Every entry in this file is a machine-learned estimate of what the listed functional would return, not a calculated or measured result. Some random noise has been added.

For substitutional Se on the Si site at the boundary between SiGe(110) and a film of ScRh (remark: an idealized interface), we find the estimated r2SCAN segregation energy (minimum dopant energy over interface sites minus its energy within the semiconductor) to be about -1.5 eV.
The estimated r2SCAN number for the best-site segregation energy of Sc at an interstitial site sitting between the amorphous Lu0.8Ti0.2O1.6 film and the Si(001) surface (remark: an idealized interface; a learned potential made the glass) is -1.93 eV.
The entry for a single S atom replacing Si at the interface of Si(001) with an overlayer of amorphous Sc0.9Al0.1O1.5 (remark: an idealized interface; a learned potential made the glass) records the estimated r2SCAN segregation energy (best interface site versus semiconductor bulk, negative values favour pile-up) as about -1.3 eV.
The entry for the N_i defect at the buried interface of Pd2Ge-covered SiGe(001) (remark: an idealized interface) records the estimated r2SCAN interfacial dopant segregation energy as about -2.1 eV.
In estimated r2SCAN, the interfacial segregation energy (energy at the preferred interface site, taking the semiconductor interior as zero) associated with interstitial Ti located at the Ge(111)/NiSi boundary (remark: an idealized interface) is about -2.3 eV.
Within estimated r2SCAN, the minimum segregation energy (interface minus semiconductor interior, at the most favourable site) for C at an interstitial site at the junction of Zr5Si3 and Si(111) (remark: an idealized interface) comes to -2.5 eV.
With the estimated r2SCAN functional, the segregation energy per atom (most stable interface position minus a position inside the semiconductor) for Zn on the Si sublattice at the junction of ZrMo2 and Si(111) (remark: an idealized interface) works out to about -2.0 eV.
Here the energy of segregation (dopant at the optimal interface site minus dopant in the semiconductor) for the CaAl2/Si(111) heterointerface hosting vanadium at an interstitial site (remark: an idealized interface) is given by estimated r2SCAN as -1.13 eV.
As for Zn substituting for Si at the interface between Zr and Si(111) (remark: an idealized interface), the dopant segregation energy (best interface site relative to the semiconductor interior, negative if the interface is preferred) with estimated r2SCAN comes out at about -1.8 eV.
This section concerns the Na_i defect at the boundary between Ge(110) and a film of Nb3Ga (relaxed from COD 1522559) (remark: an idealized interface), whose segregation energy (best interface site versus semiconductor bulk, negative values favour pile-up) in estimated r2SCAN is about -0.5 eV.
Checked the estimated r2SCAN segregation energy (best interface site versus semiconductor bulk, negative values favour pile-up) for substitutional In at the buried interface of ScAl3-covered Si(110) (remark: an idealized interface) and got -1.8 eV.
With estimated r2SCAN, the segregation energy for C on a host lattice site in the interfacial region of IrO2/Si(110) (remark: an idealized interface) is -1.09 eV.
Going by estimated r2SCAN, the segregation energy (final minus initial energy as the dopant leaves the semiconductor interior for the best interface site) for interstitial Ru at the boundary between Ge(111) and a film of Gd5Si3 (relaxed from COD 1533596) (remark: an idealized interface) should be -4.0 eV.
Evaluating the best-site segregation energy (interface minus semiconductor interior) for an interstitial Ag atom at the Si(001) face beneath a layer of Er5Si3 (remark: an idealized interface) with estimated r2SCAN gives about -2.64 eV.
In this work, the segregation energy (dopant energy at the best interface site minus that inside the semiconductor) for an interface between amorphous TaYO4 and Si(001) containing the Fe_i defect (remark: an idealized interface; a learned potential made the glass) at the estimated r2SCAN level is 0.0 eV.
